A fitted model's guesses for known or invented materials:

Calculations on zirconium in ruthenium at 800 K with ML-r2SCAN yield a segregation free energy at grain boundaries (ΔF_seg) of -0.6 eV.

Calculations on Mg in Mo at 400 K with ML-r2SCAN yield a segregation free energy at grain boundaries (ΔF_seg) of -0.6 eV.

With ML-r2SCAN, we obtain for gallium in gold at 800 K a segregation free energy at grain boundaries (ΔF_seg) of -0.3 eV.

With ML-r2SCAN, we obtain for tellurium in aluminum at 550 K a segregation free energy at grain boundaries (ΔF_seg) of -1.1 eV.

With ML-r2SCAN, we obtain for In in Cu at 700 K a segregation free energy at grain boundaries (ΔF_seg) of -0.5 eV.

With ML-r2SCAN, we obtain for gallium in silver at 500 K a segregation free energy at grain boundaries (ΔF_seg) of -0.2 eV.

With ML-r2SCAN, we obtain for vanadium in platinum at 600 K a segregation free energy at grain boundaries (ΔF_seg) of 0.0 eV.

With ML-r2SCAN, we obtain for K in Pt at 850 K a segregation free energy at grain boundaries (ΔF_seg) of -1.2 eV.

With ML-r2SCAN, we obtain for zinc in silver at 500 K a segregation free energy at grain boundaries (ΔF_seg) of -0.1 eV.

With ML-r2SCAN, we obtain for iron in titanium at 800 K a segregation free energy at grain boundaries (ΔF_seg) of -0.4 eV.

Calculations on technetium in titanium at 600 K with ML-r2SCAN yield a segregation free energy at grain boundaries (ΔF_seg) of -0.4 eV.

With ML-r2SCAN, we obtain for manganese in tantalum at 750 K a segregation free energy at grain boundaries (ΔF_seg) of -0.7 eV.

Calculations on chlorine in tantalum at 450 K with ML-r2SCAN yield a segregation free energy at grain boundaries (ΔF_seg) of -1.9 eV.

Calculations on iron in aluminum at 500 K with ML-r2SCAN yield a segregation free energy at grain boundaries (ΔF_seg) of -0.4 eV.

With ML-r2SCAN, we obtain for palladium in titanium at 700 K a segregation free energy at grain boundaries (ΔF_seg) of -0.3 eV.

Calculations on tin in copper at 700 K with ML-r2SCAN yield a segregation free energy at grain boundaries (ΔF_seg) of -0.6 eV.

With ML-r2SCAN, we obtain for manganese in titanium at 600 K a segregation free energy at grain boundaries (ΔF_seg) of -0.2 eV.

With ML-r2SCAN, we obtain for the S impurity in HCP Co at T = 400 K a segregation free energy at grain boundaries (ΔF_seg) of -1.0 eV.

Calculations on Te in Co at 650 K with ML-r2SCAN yield a segregation free energy at grain boundaries (ΔF_seg) of -0.8 eV.

With ML-r2SCAN, we obtain for oxygen in iridium at 750 K a segregation free energy at grain boundaries (ΔF_seg) of -1.4 eV.

With ML-r2SCAN, we obtain for mercury in iridium at 550 K a segregation free energy at grain boundaries (ΔF_seg) of -1.0 eV.

Calculations on strontium in molybdenum at 600 K with ML-r2SCAN yield a segregation free energy at grain boundaries (ΔF_seg) of -2.2 eV.

Calculations on rhodium in molybdenum at 900 K with ML-r2SCAN yield a segregation free energy at grain boundaries (ΔF_seg) of -1.2 eV.

Calculations on indium in copper at 900 K with ML-r2SCAN yield a segregation free energy at grain boundaries (ΔF_seg) of -0.5 eV.

With ML-r2SCAN, we obtain for Mg in Co at 500 K a segregation free energy at grain boundaries (ΔF_seg) of -0.5 eV.

Calculations on thallium in silver at 750 K with ML-r2SCAN yield a segregation free energy at grain boundaries (ΔF_seg) of -0.2 eV.

Calculations on carbon in nickel at 550 K with ML-r2SCAN yield a segregation free energy at grain boundaries (ΔF_seg) of -0.8 eV.

Calculations on germanium in nickel at 800 K with ML-r2SCAN yield a segregation free energy at grain boundaries (ΔF_seg) of -0.4 eV.

With ML-r2SCAN, we obtain for potassium in ruthenium at 850 K a segregation free energy at grain boundaries (ΔF_seg) of -1.7 eV.

With ML-r2SCAN, we obtain for Zn in Al at 600 K a segregation free energy at grain boundaries (ΔF_seg) of -0.2 eV.

Calculations on Li in hcp Co at 400 K with ML-r2SCAN yield a segregation free energy at grain boundaries (ΔF_seg) of -0.2 eV.

With ML-r2SCAN, we obtain for manganese in copper at 500 K a segregation free energy at grain boundaries (ΔF_seg) of -0.2 eV.